# Neural-network predictions for real and hypothetical materials (not simulated directly)

81.7GeO2–18.3B2O3 glass (mol%)
functional: ML-DFT (r2SCAN)
remark: a learned potential made the glass
static relative permittivity: 5.01

Si0.82P0.18O0.606N0.989 glass
functional: ML-DFT (r2SCAN)
remark: a learned potential made the glass
static relative permittivity: 6.85

amorphous Zr81La13Ti6 oxide
functional: ML-DFT (r2SCAN)
remark: a learned potential made the glass
static relative permittivity: 24.3

Hf0.68Sr0.32O0.672N0.672 glass
functional: ML-DFT (r2SCAN)
remark: a learned potential made the glass
static relative permittivity: 18.6

amorphous Si69Ba31 oxynitride with 12% N
functional: ML-DFT (r2SCAN)
remark: a learned potential made the glass
static relative permittivity: 8.6

Si39Zr14Se12Te35 glass
functional: ML-DFT (r2SCAN)
remark: a learned potential made the glass
static relative permittivity: 13.9

53.4TiO2–19.3Al2O3–22.4SiO2–5P2O5 glass (mol%)
functional: ML-DFT (r2SCAN)
remark: a learned potential made the glass
static relative permittivity: 11.4

amorphous N51Hf49 oxide
functional: ML-DFT (r2SCAN)
remark: a learned potential made the glass
static relative permittivity: 12.5

44.2Bi2O3–45ZrO2–10.9Nb2O5 glass (mol%)
functional: ML-DFT (r2SCAN)
remark: a learned potential made the glass
static relative permittivity: 26.4

B33Ge25S21Se21 glass
functional: ML-DFT (r2SCAN)
remark: a learned potential made the glass
static relative permittivity: 12.2

amorphous Ti77La14Si9 oxide
functional: ML-DFT (r2SCAN)
remark: a learned potential made the glass
static relative permittivity: 26.2

63Bi2O3–37Al2O3 glass (mol%)
functional: ML-DFT (r2SCAN)
remark: a learned potential made the glass
static relative permittivity: 19.2

47.9HfO2–22.7Al2O3–29.4SnO2 glass (mol%)
functional: ML-DFT (r2SCAN)
remark: a learned potential made the glass
static relative permittivity: 14.2

Si0.44B0.36Y0.2O0.672N0.699 glass
functional: ML-DFT (r2SCAN)
remark: a learned potential made the glass
static relative permittivity: 8.9

27.3In2O3–24.2Ga2O3–37.9SnO2–10.6HfO2 glass (mol%)
functional: ML-DFT (r2SCAN)
remark: a learned potential made the glass
static relative permittivity: 14.7

amorphous Ta51Si26Al23 oxide
functional: ML-DFT (r2SCAN)
remark: a learned potential made the glass
static relative permittivity: 10.0

amorphous Al90Si10 oxynitride with 26% N
functional: ML-DFT (r2SCAN)
remark: a learned potential made the glass
static relative permittivity: 8.8

amorphous Al74As11B8Y7 oxide
functional: ML-DFT (r2SCAN)
remark: a learned potential made the glass
static relative permittivity: 9.0

YO0.261N0.826 glass
functional: ML-DFT (r2SCAN)
remark: a learned potential made the glass
static relative permittivity: 21.2

Te18Ge18S57Se7 glass
functional: ML-DFT (r2SCAN)
remark: a learned potential made the glass
static relative permittivity: 8.8

81.7TiO2–11.2Nb2O5–7.1Ga2O3 glass (mol%)
functional: ML-DFT (r2SCAN)
remark: a learned potential made the glass
static relative permittivity: 27.0

31.2Al2O3–25Y2O3–43.8SiO2 glass (mol%)
functional: ML-DFT (r2SCAN)
remark: a learned potential made the glass
static relative permittivity: 10.0

In0.95Zr0.05O0.253N0.848 glass
functional: ML-DFT (r2SCAN)
remark: a learned potential made the glass
static relative permittivity: 19.7

amorphous Ta58Co20Zr17Te5 oxide
functional: ML-DFT (r2SCAN)
remark: a learned potential made the glass
static relative permittivity: 18.5